Estimates, from a fitted model

Table. ML-estimated Debye temperature [kelvin].
Zr2AuSb3 255
Fm-3m ZnPbS2 208
Ba4Ca2Gd2FeGe4 203
HfSn4As4Se3S12 202
EuBi2 140
tetragonal SrBPt3 (P4/nmm) 253
Fe3Co4Sn4 336
PrSnTe 219
Yb0.25Y0.75P 369
RhZrTe 245
La3Ni1.89Sn6.95Al0.05 250
SmPtAu 204
Sr6Hf6C 154
Zr5Al2.7Si0.3 353
HoMn7O12 523
Tl2Pd3 198
CaGaAs 298
tetragonal Ga2BiSb (I-42d) 225
hexagonal DyAgCd (P63mc) 206
K2In3 173
Pm-3m SrB5.6Si0.4 831
Nd3Ho5S2O18 397
Ca0.75Eu0.25Ni1.97As2 275
SmPd2Au3 228